| Compound | Space group | Functional | Density of states effective mass for electrons [m_e] |
|---|---|---|---|
| O4 Pd1 Y2 | Cmce, #64 | ML-r²SCAN | 3.3 |
| Fe1 Ge4 Mg1 O25 W6 | P21/c, #14 | ML-r²SCAN+U | 3.1 |
| Cu1 F4 Fe1 | I-4, #82 | ML-r²SCAN+U+rVV10 | 8.8 |
| Cs3Rb3CdCl8 | R-3m | ML-r²SCAN+rVV10 | 0.52 |
| La3GeVSe7 | P-4 | ML-r²SCAN | 2.37 |
| Al2 O4 Ra1 | I422, #97 | ML-r²SCAN+rVV10 | 0.38 |
| Br9 K3 Li2 Pu1 | P-3m1, #164 | ML-r²SCAN+rVV10 | 8.3 |
| Cl3 F3 Hg1 Ir1 | R-3, #148 | ML-r²SCAN | 11.6 |
| Br6 Rb1 Sr1 Y1 | P-31c, #163 | ML-r²SCAN+rVV10 | 10.6 |
| C32H22F2N6FeS4 | P-1, #2 | ML-r²SCAN+rVV10 | 5.0 |
| Ca5 F2 N4 Ti1 | Amm2, #38 | ML-r²SCAN | 0.57 |
| C6H5FN2O2 | P21/c, #14 | ML-r²SCAN+rVV10 | 6.6 |
| PbGa2O(AlO3)2 | R32 | ML-r²SCAN | 1.44 |
| Ag1 Al1 Ba1 F6 | P312, #149 | ML-r²SCAN | 0.59 |
| As4 Ba4 O11 Pb1 | Imma, #74 | ML-r²SCAN | 1.49 |
| AgZnGaF6 | P-31c | ML-r²SCAN | 0.47 |
| MgZn4Co6O16 | Cm | ML-r²SCAN+U | 7.0 |
| Mg1 O6 Os1 Sr1 | P4122, #91 | ML-r²SCAN+U | 2.9 |
| Cs5AuCl4 | I4/mmm | ML-r²SCAN+rVV10 | 1.42 |
| Ag4CoGe2S7 | C2 | ML-r²SCAN | 0.93 |
| Ge16H11F3Cl2O3 | P-1 | ML-r²SCAN+rVV10 | 1.73 |
| Ag1 H2 Li1 | Fm-3m, #225 | ML-r²SCAN | 0.79 |
| Cr1 Ga3 O8 Zn2 | R-3m, #166 | ML-r²SCAN+U | 0.31 |
| F6 Tc1 Zn1 | C2/m, #12 | ML-r²SCAN+rVV10 | 10.2 |